# Neural-network predictions (not calculations)

ML-r2SCAN run on Cr3TaS8 [R-3m, rhombohedral] (remark: without LO-TO splitting) finished: highest-frequency Γ mode without LO–TO splitting = 379 cm⁻¹
ML-r2SCAN run on Lu3Fe–a-HfO2 interface (remark: a learned potential made the glass; this method failed a lab check) finished: EWF = 3.29 eV
ML-r2SCAN run on KNaZn2SnSb2 [C2/m, monoclinic] finished: elastic shear modulus = 16.8 GPa
ML-r2SCAN+rVV10 with HSE06 band edges run on enargite-type Cu3PSe4(010)/chalcopyrite AgAlTe2(110) heterostructure finished: Ev(Cu3PSe4) - Ev(AgAlTe2) = 0.22 eV
ML-r2SCAN run on Sc2MoN [P4/mmm, tetragonal] finished: elastic shear modulus = 74 GPa
ML-r2SCAN+U, with HSE06's ε∞ run on SrCd(CO3)2 [R-3, rhombohedral] finished: static εr = 8.7
ML-r2SCAN+rVV10 run on glassy As0.57Sb0.18Te0.19Se0.06 (remark: a learned potential made the glass) finished: mass density (ρ) = 5.38 g/cm^3
ML-r2SCAN run on Fe3Ir–a-HfSiO4 interface (remark: a learned potential made the glass; this method failed a lab check) finished: EWF = 4.58 eV
ML-r2SCAN run on Zn6Co3NiN2 [P21] finished: plasma energy ħω_p = 1.80 eV
ML-r2SCAN run on NiPt3Cu4 [Immm, orthorhombic] finished: plasma energy ħω_p = 4.70 eV
ML-r2SCAN+D3 run on glassy Si0.18As0.04Se0.78 (remark: a learned potential made the glass) finished: predicted gap without tail states = 1.91 eV
ML-r2SCAN run on ordered Ba1.5Sr0.5Mg [P4mm, tetragonal] finished: formation energy from the elements = -0.02 eV per atom
ML-HSE06 + spin-orbit coupling run on Zn0.8125Mg0.1875S0.0625Se0.9375/Ge on Ge(110) (remark: this method failed a lab check) finished: Ev(Zn0.8125Mg0.1875S0.0625Se0.9375) - Ev(Ge) = -1.75 eV
ML-HSE06 run on Cs7RbIn8O16 [Pbca] finished: predicted VBM–CBM gap = 3.24 eV
ML-r2SCAN+rVV10 run on Ag2BeGeS4 (102) surface [I-42m, tetragonal] finished: surface energy γ = 0.58 J/m2
ML-r2SCAN+rVV10 with HSE06 band edges run on antifluorite Li2O(111)/trigonal SiO2(01-11) heterostructure, coincidence cell 2 finished: Ev(Li2O) - Ev(SiO2) = 2.71 eV
ML-r2SCAN run on glassy B0.59Ga0.35Zn0.06O1.47 (remark: a learned potential made the glass) finished: DC dielectric constant = 6.56
ML-r2SCAN run on Si(110) contacted by ScPt3 finished: interfacial energy = -0.26 J/m2
ML-r2SCAN run on Al21In8Fe3Sb32 (150) surface [Cmc2_1, orthorhombic] finished: IP = 4.82 eV
ML-r2SCAN with HSE06 band edges run on silicon nitride [Fd-3m, cubic], N self-interstitial (remark: further charges may be stable) finished: charge-state transition level (1+/0) referenced to the VBM = 1.94 eV
ML-r2SCAN+rVV10 with HSE06 band edges run on PtS2 monolayer supported on Rh(100) (remark: this method failed a lab check) finished: Schottky barrier height for electrons = 1.27 eV
ML-r2SCAN run on Sc3ZrRh (20-1) surface [C2/m, monoclinic] finished: work function Φ = 3.43 eV
ML-HSE06 run on PbPtF6 [R-3m, rhombohedral] finished: optical permittivity ε_opt = 3.09
ML-r2SCAN+rVV10 run on ZnBe2As2 [Pmm2, orthorhombic] finished: predicted VBM–CBM gap = 0.52 eV